Estimates for ideal, clean interfaces

A15 Nb3Au(100)/hexagonal Ta2GaC(0001)
functional: ML-estimated r2SCAN+rVV10
work of separation: 5 J/m²

CuAu(101) on top of LiGaO2(100) (β-NaFeO2 structure)
functional: ML-estimated r2SCAN+rVV10
remark: this method failed a lab check: a work of adhesion's change between two substrates
work of separation: 1.44 J/m²